Q: What does ML-r²SCAN give for hexagonal ZnMgY (P6̄2m)?
A: The predicted bandgap is 0.00 eV.